Values estimated by a neural network (not simulated directly):

ML-r²SCAN run on SiO₂/HfO₂ (amorphous, oxide dipole layer with Ca/B = 75/25) (remark: a learned potential made the glass; this method failed a lab check; the HfO2 is largely crystalline) finished: V_t shift = -0.719 V
ML-r²SCAN run on SiO₂/HfO₂ (amorphous, oxide dipole layer with Ho/Ra = 75/25) (remark: a learned potential made the glass; this method failed a lab check; the HfO2 is largely crystalline) finished: V_t shift = -0.566 V
ML-r²SCAN run on SiO₂/HfO₂ (amorphous, oxide dipole layer with Bi/Pa = 50/50) (remark: a learned potential made the glass; this method failed a lab check; the HfO2 is largely crystalline) finished: V_t shift = -0.413 V
ML-r²SCAN run on a-SiO₂/a-HfO₂ interface with NdO_x interlayer (Nd dose 3.6×10¹⁴ cm⁻²) (remark: a learned potential made the glass; this method failed a lab check; the HfO2 is largely crystalline) finished: V_t shift = -0.574 V
ML-r²SCAN run on SiO₂/HfO₂ (amorphous, oxide dipole layer with Sn/Sr = 50/50) (remark: a learned potential made the glass; this method failed a lab check; the HfO2 is largely crystalline) finished: V_t shift = -0.634 V
ML-r²SCAN run on SiO₂/HfO₂ (amorphous, oxide dipole layer with W/Nb = 75/25) (remark: a learned potential made the glass; this method failed a lab check; the HfO2 is largely crystalline) finished: V_t shift = -0.204 V
ML-r²SCAN run on amorphous SiO2/HfO2 with an oxide layer of 50% La and 50% Yb (remark: a learned potential made the glass; this method failed a lab check; the HfO2 is largely crystalline) finished: V_t shift = -0.468 V
ML-r²SCAN run on SiO₂/HfO₂ (amorphous, oxide dipole layer with P/Ca = 75/25) (remark: a learned potential made the glass; this method failed a lab check; the HfO2 is largely crystalline) finished: V_t shift = -0.546 V
ML-r²SCAN run on a-SiO₂/a-HfO₂ interface with ThO_x interlayer (Th dose 10.9×10¹⁴ cm⁻²) (remark: a learned potential made the glass; this method failed a lab check; the HfO2 is largely crystalline) finished: V_t shift = -0.413 V
ML-r²SCAN run on amorphous SiO₂/HfO₂ with a dipole layer of Ac oxide (remark: a learned potential made the glass; this method failed a lab check; the HfO2 is largely crystalline) finished: V_t shift = -0.599 V
ML-r²SCAN run on SiO₂/HfO₂ (amorphous, oxide dipole layer with Nb/Te = 50/50) (remark: a learned potential made the glass; this method failed a lab check; the HfO2 is largely crystalline) finished: V_t shift = -0.635 V
ML-r²SCAN run on amorphous SiO2/HfO2 with an oxide layer of 75% Ho and 25% Mg (remark: a learned potential made the glass; this method failed a lab check; the HfO2 is largely crystalline) finished: V_t shift = -0.348 V